1. Na on 6H-SiC(0001): ML-r2SCAN with HSE06 band edges (remark: this method failed a lab check) electron barrier 0.97 eV